silver aluminum sulfide (101) (I4̄2d) grown on SrCaF₄ (001) (I4₁/a) by ML-r2SCAN+rVV10 (remark: this method failed a lab check) => separation work 0.84 J m⁻²
a-Dy₂Zr₂O₇–Ge₇Sn interface by ML-r2SCAN with hybrid band edges (remark: a learned potential made the glass; this method failed a lab check; 4f levels left out) => conduction-edge offset (Dy₂Zr₂O₇ relative to Ge₇Sn) 2.90 eV
Cu2CdSiSeS3 (Cm), temperature: 300 by ML-r2SCAN => mean κ_lat at 300 K with no phonon–isotope scattering (r2SCAN phonon BTE) 3.9 W m-1 K-1
manganese zirconium tin oxide (Mn₂ZrSnO₆) (R3), (011̄2) facet by ML-r2SCAN => ionisation energy 4.77 eV
MnV3O9 (C2/c), (110) surface by ML-r2SCAN => ionisation energy 7.88 eV
glassy Ti₂₆Sb₃₅Te₃₉ by ML-r2SCAN+rVV10 (remark: a learned potential made the glass) => Young's modulus of elasticity 35.7 GPa
amorphous Ga93La5Hf2 oxynitride with 40% N by ML-r2SCAN (remark: a learned potential made the glass) => predicted band gap including tail states 2.36 eV
glassy Ni₆₈Si₆N₂₆ (mass density 2.382 g cm⁻³) by ML-r2SCAN+rVV10 (remark: a learned potential made the glass) => energy of formation 0.14 eV atom⁻¹
calcium tantalum zinc nitride (Ca₂Ta₁₀Zn₃N₅) (Immm), neutral vacancy on the Zn sublattice (V_Zn), Zn-rich conditions by ML-r2SCAN => formation energy E_f 2.20 eV
La3TiMg2 (P4/mmm) by ML-r2SCAN => plasma frequency 2.54 eV
intermetallic Sc₉Zn₂₅Sn₁₀W₆ (P2₁/m), (112̄) facet by ML-r2SCAN => WF 4.24 eV
RbKCaH4 (I4mm), B on Rb's site by ML-r2SCAN with HSE06 band edges (remark: further charges may be stable) => (-1/0) level relative to the valence band maximum 4.03 eV
Cs3AsO3 (R-3c), As and Cs on each other's sites, charge: 0 by ML-r2SCAN => formation energy of a close antisite pair 3.43 eV
amorphous Si66Mg22Ca12 oxide by ML-r2SCAN+rVV10 (remark: a learned potential made the glass) => mass density ρm 2.58 g/cm^3
bilayer ZrTeSe by ML-r2SCAN+rVV10 (remark: this method failed a lab check) => interfacial work of separation 0.295 J m⁻²
Ba2MoN3 (C2/c), N vacancy by an ML model of the study of a defect (r2SCAN+rVV10, against HSE06's band edges) (remark: further charges may be stable) => mid-gap defect formation energy in the most favourable chemical-potential limit 0.71 eV
La2LuAlO6 (P31c) by ML-r2SCAN => ion-clamped dielectric constant (r²SCAN) 4.36
Ti₃Hf₄W₃B₈C₄N₂ (P6̄m2), (0001) facet by ML-r2SCAN => surface formation energy 3.08 J m⁻²
lithium bromide (110) (Fm3̄m) on a copper indium sulfide (101) (I4̄2d) substrate, fit 2 by ML-r2SCAN+rVV10 with HSE06 band edges => ΔEv (LiBr relative to CuInS₂) -2.06 eV
barium copper oxide (BaCu₂O₄) (I4₁/a), for T = 300 K by ML-r2SCAN => kL (no isotope scattering) 8.5 W m-1 K-1
magnesium vanadium sulfide (MgV₄S₈) (C2) by ML-HSE06 => optical permittivity ε_opt 9.5
hafnium titanium gallium nitride (Hf₂TiGa₂N) (Fmmm) by ML-r2SCAN => shear elastic modulus 96 GPa
intermetallic AcNiGa (P6̄2m), (101̄0) facet by ML-r2SCAN => surface formation energy 0.97 J m⁻²
bismuth gallium chloride (BiGaCl₆) (P1̄) by ML-r2SCAN+rVV10 => shear elastic modulus 7.2 GPa
CaMg₃GeN₄ (I4₁/a) by ML-HSE06 => predicted band gap 3.30 eV
Ca3Mn2W2O12 (P1) by ML-r2SCAN+U => mh* 3.9 m0
intermetallic Ir₂Ga₉ (Pc), (010) facet by ML-r2SCAN => WF 4.44 eV
monolayer ZrS3 on Sn(101) by ML-r2SCAN+rVV10 with HSE06 band edges (remark: this method failed a lab check) => barrier height ΦBn 0.10 eV
film of Pt₃Sn (111) on β-gallia-type gallium oxide (100) by ML-r2SCAN+rVV10 with HSE06 band edges => barrier height ΦBn 1.05 eV
silver cobalt oxide (0001) (P6₃/mmc) on a molybdenum ditelluride (0001) (P6₃/mmc) substrate by ML-r2SCAN+rVV10 with HSE06 band edges => ΔEv (AgCoO₂ relative to MoTe₂) -0.32 eV
intermetallic CoBi₄Rh₄W₃ (P4/nmm) by ML-r2SCAN => incompressibility 68 GPa
Be15Ga2Ge15N32 (P1) by ML-PBEsol => E_f -0.69 eV atom⁻¹